potassium manganese tungsten oxide (K₂MnW₃O₁₂) (R-3m) / ML-r2SCAN+U / formation energy from the elements: -2.20 eV per atom
SnTe(100)/SrTiO₃(100) junction / ML-r2SCAN+rVV10 (remark: this method failed a lab check) / W_sep: 0.55 J m-2
scandium niobium bismuth oxide (ScNbBiO₅) (R3m) / ML-r2SCAN+rVV10 / bulk modulus K: 127 GPa
copper metavanadate (Pbcn), (1 1 0) face / ML-BEEF-vdW, on RPBE's structures / S adsorption energy (BEEF-vdW): 1.03 eV
tantalum diselenide (P-3m1), neutral point defect Va_Ta, μ_Ta at the Ta-rich limit / ML-r2SCAN+rVV10 / formation energy E_f: 2.13 eV
Ga₂AsP(110) contacted by Zr₃Si₂ / ML-r²SCAN / interfacial energy σ: 0.36 J m-2
Ba2PaAs3 (R3m) / ML-r2SCAN+rVV10 / electron band mass: 1.87 mₑ
scandium tungsten oxide (ScWO₃) (R-3) / ML-r2SCAN+U / effective mass (holes): 5.3 mₑ
Bi₂Ir₂O₇(100)/hexagonal CuAlO₂(11-20) junction / ML-r2SCAN+rVV10 (remark: this method failed a lab check) / W_sep: 1.35 J m-2
HgCd₂Se₂S (Cmc2₁), point defect Br_S / ML-HSE (remark: further charges may be stable) / E(0/+1) - E_VBM: 1.20 eV
a-HfO₂-WO₃-TiO₂ (molar ratio 60:23:17) / ML-r2SCAN+rVV10 (remark: a learned potential made the glass) / E-modulus: 101 GPa
Pb₄SrSeS₄ (I4/m) / ML-r²SCAN / high-frequency dielectric constant ε_∞ (r2SCAN): 10.4
a-Sn₅₁Te₃₄Se₁₅ / ML-r2SCAN+rVV10 (remark: a learned potential made the glass) / E-modulus: 26.6 GPa
scandium nickel arsenide (Sc₂NiAs) (Pmc2₁) / ML-r²SCAN / estimated energy gap: 0.00 eV
a-Te₇₉Zr₁₃Se₈ / ML-r2SCAN+rVV10 (remark: a learned potential made the glass) / ΔE_f: -0.14 eV per atom
intermetallic Zn₃Ni₁₀Pt₅ (P-31m) / ML-r²SCAN / ρ(300 K): 10.3 uOhm cm
P213 CoSi(110) on Fddd TiSi2(010) / ML-r2SCAN+rVV10 (remark: this method failed a lab check) / W_sep: 3.15 J m-2
Na5AgP2 (P63/mmc), Y on Na's site / ML-DD-RSH-CAM (remark: further charges may be stable) / E(0/+1) - E_VBM: 1.59 eV
neodymium silver tin sulfide (Nd₃AgSnS₇) (P6₃), (10-10) face, from the bulk band edges / ML-HSE (remark: 4f levels left out) / ionisation energy: 6.11 eV
Fe in the Ti matrix (T = 550 K) / ML-r²SCAN / free energy change per solute atom on segregation from the bulk to grain boundaries: -0.39 eV
SrPd₂(100) contact to LaYO₃(001) / ML-r2SCAN+rVV10 with HSE06 band edges (remark: this method failed a lab check) / n-type Schottky barrier: 3.06 eV
MgZn7O8 (Cm), Al on Zn's site / ML-r2SCAN with HSE06 band edges (remark: further charges may be stable) / E(0/+1) - E_VBM: 2.78 eV
strontium calcium scandium telluride (Sr₂CaScTe₄) (P2/m) / ML-r2SCAN+rVV10 / Drude plasma frequency: 2.66 eV
ScTi₄SbO₁₂ (Fdd2), (3 1 0) face / ML-r²SCAN / ionisation energy: 7.59 eV